Compound, Space group, System, Theory, Result
W3Cr4, I4/mmm, "W vacancy (Vac_W) diffusion, path: the easiest", ML-r2SCAN on a learned potential's paths, diffusion barrier 2.2 eV
Mg8NpTa7Bi8O48, P4mm, "(Ta_Bi + Bi_Ta) defect complex, charge: 0", ML-r2SCAN, energy cost of swapping two nearby atoms -0.2 eV